In0.875Al0.125P/In0.625Ga0.375As0.5P0.5 on InP(001) / ML-HSE06 + SOC (remark: this method failed a lab check) / barrier height for electrons going from In<sub>0.875</sub>Al<sub>0.125</sub>P to In<sub>0.625</sub>Ga<sub>0.375</sub>As<sub>0.5</sub>P<sub>0.5</sub> -0.30 eV
InNbO<sub>4</sub> (Pnc2, No. 30), indium-on-niobium antisite, growth conditions giving the lowest defect formation energy / ML-r2SCAN with HSE06 band edges (remark: further charges may be stable) / defect formation energy with E<sub>F</sub> halfway between the VBM and CBM 1.12 eV
ZrPd<sub>2</sub>In<sub>2</sub> (Pmmn, No. 59) / ML-r2SCAN meta-GGA / E<sub>form</sub> -0.64 eV per atom
Ge<sub>2</sub>SiN<sub>4</sub> (R-3, No. 148), (01-12) surface plane / ML-r2SCAN meta-GGA / ionization energy 5.63 eV
AuSn<sub>4</sub>(010) on top of tetragonal PbTiO<sub>3</sub>(100) / ML-r2SCAN+rVV10 with HSE06 band edges (remark: this method failed a lab check) / n-type Schottky barrier height 0.65 eV
interface of YLuO<sub>3</sub> with La<sub>x</sub>Bi<sub>1−x</sub>AlO<sub>3</sub> (x = 0.5), strained to La<sub>0.5</sub>Bi<sub>0.5</sub>AlO<sub>3</sub> (001) / an ML model of a dielectric-dependent hybrid + SOC (remark: this method failed a lab check) / barrier height for electrons going from YLuO<sub>3</sub> to La<sub>0.5</sub>Bi<sub>0.5</sub>AlO<sub>3</sub> -2.37 eV
Sc<sub>2</sub>TeI<sub>2</sub> (P3m1, No. 156) / ML-rev-vdW-DF2 / E<sub>form</sub> -1.19 eV per atom
Sr<sub>2</sub>MoO<sub>4</sub> (Pbam, No. 55) / ML-HSE06 hybrid DFT / total (electronic + ionic) dielectric constant 15.3
interface of La<sub>0.5</sub>Bi<sub>0.5</sub>Al<sub>0.25</sub>Sc<sub>0.75</sub>O<sub>3</sub> with NaNbO<sub>3</sub>, strained to PbSnO<sub>3</sub> (001) / an ML model of a dielectric-dependent hybrid + SOC (remark: this method failed a lab check) / barrier height for holes going from La<sub>0.5</sub>Bi<sub>0.5</sub>Al<sub>0.25</sub>Sc<sub>0.75</sub>O<sub>3</sub> to NaNbO<sub>3</sub> 0.34 eV
NaMgTiTaO6 (Imm2) / ML-HSE06 hybrid DFT / estimated energy band gap 4.15 eV
a-(Ta<sub>2</sub>O<sub>5</sub>)<sub>0.636</sub>(TeO<sub>2</sub>)<sub>0.305</sub>(Nb<sub>2</sub>O<sub>5</sub>)<sub>0.059</sub> / ML-r2SCAN+rVV10 (remark: a learned potential made the glass) / mass density 6.90 g/cm3
BaZr0.25Ti0.75O3/KTaO3 on KNbO3(001) / an ML model of a dielectric-dependent hybrid + SOC (remark: this method failed a lab check) / barrier height for electrons going from BaZr<sub>0.25</sub>Ti<sub>0.75</sub>O<sub>3</sub> to KTaO<sub>3</sub> 0.19 eV